Properties predicted by machine learning for real and hypothetical materials (not calculations)

Calculations on Mg5Zn6Ag3Pd3Au11 in P-4m2 with ML-DFT-r2SCAN yield a ħω_p of 6.67 eV.
Calculations on the Sr-Ca-La-Ni compound Sr12Ca3La5Ni17 in Pmmn with ML-DFT-r2SCAN yield a ħω_p of 1.77 eV.
Calculations on the Zr-Ni-Zn compound Zr2Ni2Zn3 in C2/m with ML-DFT-r2SCAN yield a ħω_p of 3.76 eV.
Calculations on the Hf-Ti-Pt compound Hf5Ti4Pt in Cmmm with ML-DFT-r2SCAN yield a ħω_p of 2.40 eV.
Calculations on Tm2Co5SiBi2 in P4/mbm with ML-DFT-r2SCAN yield a ħω_p of 2.35 eV.
Calculations on ordered Ti0.5Zr0.5Co in Fm-3m with ML-DFT-r2SCAN yield a ħω_p of 4.39 eV.
Calculations on the Ti-Au-Ga compound TiAuGa2 in I4mm with ML-DFT-r2SCAN yield a ħω_p of 4.02 eV.
With ML-DFT-r2SCAN, we obtain for the Mg-Zn-In-Ni compound Mg3Zn2InNi6 in P4/mmm a ħω_p of 5.40 eV.
With ML-DFT-r2SCAN, we obtain for the Mg-Hf-Co-Ga compound MgHf2Co4Ga in R-3m a ħω_p of 3.15 eV.
With ML-DFT-r2SCAN, we obtain for Sr3Ir4Si4 in Immm a ħω_p of 3.24 eV.
Calculations on Ag3BiCl7 in P4/mbm with ML-r2SCAN+U+rVV10 yield a ħω_p of 1.16 eV.
With ML-DFT-r2SCAN, we obtain for the Mg-Pd compound Mg3Pd4 in C2/m a ħω_p of 5.69 eV.
Calculations on Y6Co2As (yttrium cobalt arsenide) in P21/c with ML-DFT-r2SCAN yield a ħω_p of 1.26 eV.
With ML-DFT-r2SCAN, we obtain for the La-Zn-Hf compound LaZnHf in P63/mmc a ħω_p of 3.37 eV.
With ML-DFT-r2SCAN, we obtain for the Hf-Nb-Ag compound HfNbAg in P-1 a ħω_p of 4.11 eV.
With ML-DFT-r2SCAN, we obtain for the Ce-Ag-Ga compound Ce2AgGa2 in P4/mbm a ħω_p of 2.06 eV.
With ML-DFT-r2SCAN, we obtain for NbPTe in Immm a ħω_p of 2.74 eV.
With ML-DFT-r2SCAN, we obtain for the Sc-Ni-Au compound Sc2NiAu3 in P4mm a Drude plasma frequency calculated with r2SCAN of 4.22 eV.
Calculations on Pd5TlSb (palladium thallium antimonide) in P4/mmm with ML-DFT-r2SCAN yield a ħω_p of 3.70 eV.
With ML-DFT-r2SCAN, we obtain for Ca2ScAu4Ag3 in P2/m a ħω_p of 4.16 eV.
With ML-r2SCAN, from the Fermi surface, we obtain for CuPtSi in P63/mmc a mean plasma frequency of 6.91 eV.
Calculations on HoMoGe (holmium molybdenum germanide) in Pnma with ML-DFT-r2SCAN yield a ħω_p of 2.89 eV.
With ML-DFT-r2SCAN, we obtain for Nb2Cu3Sb4 (niobium copper antimonide) in P63/mmc a ħω_p of 2.77 eV.
With ML-DFT-r2SCAN, we obtain for Ni5Fe in Cmmm a ħω_p of 6.41 eV.
Calculations on ZnCSe4 in Imma with ML-r2SCAN+rVV10 yield a ħω_p of 1.92 eV.
Calculations on the Sr-Y-Au-Pt compound SrYAu2Pt4 in Amm2 with ML-DFT-r2SCAN yield a ħω_p of 3.81 eV.
With ML-DFT-r2SCAN, we obtain for ordered Sr0.5Ca0.5Si in Pnma a ħω_p of 1.94 eV.
Calculations on Ti2Mn21B6 (titanium manganese boride) in Fm-3m with ML-DFT-r2SCAN yield a ħω_p of 1.40 eV.
Calculations on the Sr-Ag-Zn compound SrAg2Zn3 in P6/mmm with ML-DFT-r2SCAN yield a ħω_p of 6.38 eV.
Calculations on CeIrAl in Pnma with ML-DFT-r2SCAN yield a ħω_p of 2.13 eV.
Calculations on the Mg-In-Ga compound MgIn2Ga in C2/m with ML-DFT-r2SCAN yield a ħω_p of 8.25 eV.
With ML-DFT-r2SCAN, we obtain for the La-Ni-Bi-Al compound La3NiBi8Al2 in Pm a ħω_p of 3.42 eV.